Surrogate-model predictions for real and hypothetical materials

When a Ca5Ag3/ZnO(10-10) Schottky contact is calculated with ML-r²SCAN with HSE06 band edges (remark: this method failed a lab check), the electron barrier is -0.19 eV.

When a VRh3/GaAs(110) Schottky contact is calculated with ML-r²SCAN with HSE06 band edges (remark: this method failed a lab check), the electron barrier is 0.60 eV.

When V on N-terminated diamond(111) is calculated with ML-r²SCAN with HSE06 band edges (remark: this method failed a lab check), the electron barrier is 2.95 eV.

We ran ML-r²SCAN with HSE06 band edges on Pt3In on Ge(001) (remark: this method failed a lab check) and found that its electron barrier is 0.67 eV.

When a TaPd2/InAlAs2(001) Schottky contact is calculated with ML-r²SCAN with HSE06 band edges (remark: this method failed a lab check), the electron barrier is 0.59 eV.

We ran ML-r²SCAN with HSE06 band edges on a Rh2Sn/InAs(001) Schottky contact (remark: this method failed a lab check) and found that its electron barrier is -0.31 eV.

We ran ML-r²SCAN with HSE06 band edges on a NbIr/ZnO(000-1) Schottky contact (remark: this method failed a lab check) and found that its electron barrier is 0.05 eV.

We ran ML-r²SCAN with HSE06 band edges on a V3Si/SiGe(110) Schottky contact (remark: this method failed a lab check) and found that its electron barrier is 0.60 eV.

We ran ML-r²SCAN with HSE06 band edges on a Pd3B/GaN(000-1) Schottky contact (remark: this method failed a lab check) and found that its electron barrier is 0.77 eV.

When TaCr2 on Cd2SeTe(110) is calculated with ML-r²SCAN with HSE06 band edges (remark: this method failed a lab check), the electron barrier is -0.26 eV.

When a CuGa2/N-terminated diamond(111) Schottky contact is calculated with ML-r²SCAN with HSE06 band edges (remark: this method failed a lab check), the electron barrier is 0.68 eV.

When a ZrAs/AlN(0001) Schottky contact is calculated with ML-r²SCAN with HSE06 band edges (remark: this method failed a lab check), the electron barrier is 2.37 eV.

We ran ML-r²SCAN with HSE06 band edges on a Nb3Ga/InGaAs2(001) Schottky contact (remark: this method failed a lab check) and found that its electron barrier is -0.07 eV.

We ran ML-r²SCAN with HSE06 band edges on ScGe on 4H-SiC(0001) (remark: this method failed a lab check) and found that its electron barrier is 1.18 eV.

We ran ML-r²SCAN with HSE06 band edges on a ZrOs/4H-SiC(000-1) Schottky contact (remark: this method failed a lab check) and found that its electron barrier is 1.85 eV.

When a LaB6/AlGaSb2(001) Schottky contact is calculated with ML-r²SCAN with HSE06 band edges (remark: this method failed a lab check), the electron barrier is 0.46 eV.

When AuIn2 on α-Ga2O3(0001) is calculated with ML-r²SCAN with HSE06 band edges (remark: this method failed a lab check), the electron barrier is 1.32 eV.

When a MoIr3/Ga2AsP(110) Schottky contact is calculated with ML-r²SCAN with HSE06 band edges (remark: this method failed a lab check), the electron barrier is 0.89 eV.

When Zr2Cu on GaP(001) is calculated with ML-r²SCAN with HSE06 band edges (remark: this method failed a lab check), the electron barrier is 1.00 eV.

We ran ML-r²SCAN with HSE06 band edges on VNi2Ga on InAlP2(001) (remark: this method failed a lab check) and found that its electron barrier is 0.95 eV.

We ran ML-r²SCAN with HSE06 band edges on a CaAg/β-Ga2O3(001) Schottky contact (remark: this method failed a lab check) and found that its electron barrier is -0.05 eV.

When Mo2N on diamond(001) is calculated with ML-r²SCAN with HSE06 band edges (remark: this method failed a lab check), the electron barrier is 4.32 eV.

When a Sc3RuC4/AlSb(001) Schottky contact is calculated with ML-r²SCAN with HSE06 band edges (remark: this method failed a lab check), the electron barrier is 0.72 eV.

We ran ML-r²SCAN with HSE06 band edges on a ZrGe/β-Ga2O3(-201) Schottky contact (remark: this method failed a lab check) and found that its electron barrier is -0.16 eV.